A fitted model's guesses for materials that may not exist (not simulated directly):

We ran ML-r²SCAN+rVV10 on BL TaTe4Br (remark: this method failed a lab check) and found that its interlayer separation energy is 0.300 J m-2.

When BL TaNi2S2 is calculated with ML-r²SCAN+rVV10 (remark: this method failed a lab check), the interlayer separation energy is 0.379 J m-2.

When bilayer FeGa2Se4 is calculated with ML-r²SCAN+rVV10 (remark: this method failed a lab check), the interlayer separation energy is 0.261 J m-2.

We ran ML-r²SCAN+rVV10 on BL SrBi2O4 (remark: this method failed a lab check) and found that its interlayer separation energy is 0.353 J m-2.

We ran ML-r²SCAN+rVV10 on BL TaCoTe4 (remark: this method failed a lab check) and found that its interlayer separation energy is 0.357 J m-2.

We ran ML-r²SCAN+rVV10 on BL Nb2Te (remark: this method failed a lab check) and found that its interlayer separation energy is 0.520 J m-2.

We ran ML-r²SCAN+rVV10 on bilayer NbCo2Te2 (remark: this method failed a lab check) and found that its interlayer separation energy is 0.379 J m-2.

We ran ML-r²SCAN+rVV10 on BL MnGe (remark: this method failed a lab check) and found that its interlayer separation energy is 0.446 J m-2.

We ran ML-r²SCAN+rVV10 on bilayer Nb4Cr2PdSe12 (remark: this method failed a lab check) and found that its interlayer separation energy is 0.353 J m-2.

When BL CdCuS3 is calculated with ML-r²SCAN+rVV10 (remark: this method failed a lab check), the interlayer separation energy is 0.403 J m-2.

When bilayer LiNH3I is calculated with ML-r²SCAN+rVV10 (remark: this method failed a lab check), the interlayer separation energy is 0.272 J m-2.

We ran ML-r²SCAN+rVV10 on BL CaSe2 (remark: this method failed a lab check) and found that its interlayer separation energy is 0.307 J m-2.